Machine-learning estimates, not calculations

a film of trinickel phosphide (110) on NbRh3(110) was studied in ML-predicted r2SCAN+rVV10, where its work of separation equals 3.5 J/m².